Neither calculated nor measured, every value below is a machine-learned model's estimate of what the named method would find. Some random noise has been added.

Note that the ML-r²SCAN+rVV10 separation energy per unit area (after relaxation, impurity kept on the side that minimizes the energy) for C54-type TiSi2(001) coated with Pt(001), with boron at a dose of 1.3e15 cm^-2 at the boundary (remark: this method has passed no lab check, and failed one on pairs that react) is 2.9 J/m^2.
Using ML-hybrid DFT (HSE06), we find that the pair binding energy (isolated defects minus complex) for neutral pair from neutral constituents for interstitial Cr next to the Ga vacancy (Cr_{i}–V_{Ga}) in gallium antimonide (GaSb) is about 2.6 eV.
[ML-DFT (r2SCAN)] The relaxed work of adhesion for the Au(001)-on-MgGa2O4(001) interface carrying a sheet density of 4.3e14 titanium atoms per cm² (remark: not checked against measurements) is about 1.71 J/m^2.
Note that the ML-DFT (r2SCAN) bulk-to-interface segregation energy for carbon substituting for Si at the Rh2Sn/Si(111) interface (remark: an idealized interface) is about -0.39 eV.
